Estimated by a model fitted to DFT

## yttrium tetraboride (110)/niobium phosphide (101) interface
estimated r2SCAN+rVV10 results
ideal work of separation (W_sep): 2.81 J/m2

## gold(001) deposited on molybdenum mononitride (0001)
estimated r2SCAN+rVV10 results
remark: this method has passed no lab check, and failed one on pairs that react
separation work: 1.92 J/m2